Task: estimate the ML-r2SCAN result for Ce<sub>3</sub>NbRh<sub>8</sub> [R3m].
Answer: rms Fermi velocity ⟨v_F²⟩^(1/2) 1.96 ×10⁵ m/s

Q: What does ML-r2SCAN give for MoSrZn<sub>11</sub> [C2/m]?
A: The imaginary part of the interband dielectric function at 1.25 eV is 40.2.

Task: estimate the ML-r2SCAN result for Al<sub>2</sub>Ga<sub>3</sub>Y<sub>3</sub> [Cmcm].
Answer: bulk modulus −V(∂P/∂V) 76 GPa

Q: What does ML-r2SCAN+rVV10 give for WSi<sub>2</sub>(110) on top of MoN(10-10)?
A: The contact potential difference Φ(WSi<sub>2</sub>) − Φ(MoN) is -0.12 eV.